Within ML-r²SCAN, Zr3Si2N (space group Immm) is found to have an unscreened Drude ħω_p of 4.0 eV.
Within ML-r²SCAN, NdAuPt5 (space group P4/mmm) is found to have an unscreened Drude ħω_p of 4.8 eV.
Within ML-r²SCAN, Pd2AuSb5 (space group Immm) is found to have an unscreened Drude ħω_p of 5.4 eV.
La3CaAg4 (space group P4/mmm) was studied in ML-r²SCAN, where its unscreened Drude ħω_p equals 4.4 eV.
Y2Hf2Ge2C (space group I4/mmm) was studied in ML-r²SCAN, where its unscreened Drude ħω_p equals 2.9 eV.
BaIr2Zn3 (space group I-43m) was studied in ML-r²SCAN, where its unscreened Drude ħω_p equals 2.1 eV.
Within ML-r²SCAN, Ba2MgFe3In4 (space group P-4m2) is found to have an unscreened Drude ħω_p of 2.8 eV.
YHg3 (space group P6_3/mmc) was studied in ML-r²SCAN, where its unscreened Drude ħω_p equals 5.2 eV.
Within ML-r²SCAN, Mg2Pd5Ag (space group I4/mmm) is found to have an unscreened Drude ħω_p of 5.6 eV.
Within ML-r²SCAN, YZr10Si2Pd3C9 (space group Cmcm) is found to have an unscreened Drude ħω_p of 2.6 eV.
Within ML-r²SCAN, TiMnPb2 (space group Fm-3m) is found to have an unscreened Drude ħω_p of 4.6 eV.
Within ML-r²SCAN, AgAu5In6 (space group Immm) is found to have an unscreened Drude ħω_p of 8.3 eV.
Within ML-r²SCAN, PdGa6Ta2 (space group Immm) is found to have an unscreened Drude ħω_p of 3.4 eV.
YGaPt2In4 (space group Amm2) was studied in ML-r²SCAN, where its unscreened Drude ħω_p equals 4.4 eV.
Within ML-r²SCAN, Nb2Rh9Al (space group P4/mmm) is found to have an unscreened Drude ħω_p of 4.9 eV.
Within ML-r²SCAN, MgAu6Ge (space group P4/mmm) is found to have an unscreened Drude ħω_p of 6.2 eV.